Learned estimates of DFT results for real and hypothetical materials.

[ML-r2SCAN] monoclinic Ca5Zn2 (C2/m), V(Zn) (q = 0) center, Zn-rich: formation energy of the unrelaxed defect = 1.04 eV
[ML-r2SCAN] triclinic Au9Al3MnCaBa (P-1), V(Mn) (q = 0) center, Mn-rich: formation energy of the unrelaxed defect = 1.35 eV
[ML-r2SCAN] tetragonal TiMgO3 (P4mm), V(Ti) (q = 0) center, Ti-rich: formation energy of the unrelaxed defect = 17.7 eV
[ML-r2SCAN] orthorhombic NaTaP4O13 (P2_12_12_1), V(O) (q = 0) center, O-rich: formation energy of the unrelaxed defect = 4.18 eV
[ML-r2SCAN+rVV10] rhombohedral MnBi2S4 (R-3m), V(S) (q = 0) center, S-rich: formation energy of the unrelaxed defect = 2.21 eV
[ML-r2SCAN] SrMgV2O7 (Pnma), neutral Sr vacancy, Sr-rich: formation energy of the unrelaxed defect = 12.2 eV
[ML-r2SCAN] trigonal Cu8ZnMg (P312), V(Cu) (q = 0) center, Cu-rich: formation energy of the unrelaxed defect = 0.85 eV
[ML-r2SCAN] tetragonal In9Sc5Li2 (P4/nmm), V(In) (q = 0) center, In-rich: formation energy of the unrelaxed defect = 1.30 eV
[ML-r2SCAN] Mo4CrSi3 (I4/mcm), neutral Mo vacancy, Mo-rich: formation energy of the unrelaxed defect = 2.26 eV
[ML-r2SCAN] orthorhombic GaHg2CuS4 (Pmn2_1), V(Cu) (q = 0) center, Cu-rich: formation energy of the unrelaxed defect = 0.94 eV
[ML-r2SCAN+rVV10] CoSb2F8 (C2/m), neutral F vacancy, F-rich: formation energy of the unrelaxed defect = 4.52 eV
[ML-r2SCAN+rVV10] Mo2SeS3 (P3m1), neutral Mo vacancy, Mo-rich: formation energy of the unrelaxed defect = 6.9 eV
[ML-r2SCAN] cubic Cr10FeB3 (Fm-3m), V(Fe) (q = 0) center, Fe-rich: formation energy of the unrelaxed defect = 2.45 eV
[ML-r2SCAN+U] orthorhombic ZnGdO3 (Pnma), V(Zn) (q = 0) center, Zn-rich: formation energy of the unrelaxed defect = 6.1 eV
[ML-r2SCAN] monoclinic GaAl3N4 (Cm), V(Ga) (q = 0) center, Ga-rich: formation energy of the unrelaxed defect = 8.4 eV
[ML-r2SCAN] BaY4O7 (Pmn21), neutral Y vacancy, Y-rich: formation energy of the unrelaxed defect = 15.0 eV
[ML-r2SCAN] Ba3Sc4O9 (P-1), neutral Sc vacancy, Sc-rich: formation energy of the unrelaxed defect = 14.8 eV
[ML-r2SCAN] ScAlN2 (Cmmm), neutral Sc vacancy, Sc-rich: formation energy of the unrelaxed defect = 11.0 eV
[ML-r2SCAN] MnCo4 (Immm), neutral Co vacancy, Co-rich: formation energy of the unrelaxed defect = 1.92 eV
[ML-r2SCAN] tetragonal Fe2MgGe2 (I4/mmm), V(Ge) (q = 0) center, Ge-rich: formation energy of the unrelaxed defect = 1.86 eV
[ML-r2SCAN] tetragonal Al2CaGe2 (I4/mmm), V(Ca) (q = 0) center, Ca-rich: formation energy of the unrelaxed defect = 2.18 eV
[ML-r2SCAN] monoclinic SnPdBa (P2_1/c), V(Pd) (q = 0) center, Pd-rich: formation energy of the unrelaxed defect = 1.78 eV
[ML-r2SCAN] YB12 (Fm-3m), neutral Y vacancy, Y-rich: formation energy of the unrelaxed defect = 6.4 eV
[ML-r2SCAN] tetragonal NiFe7 (I4/mmm), V(Fe) (q = 0) center, Fe-rich: formation energy of the unrelaxed defect = 2.15 eV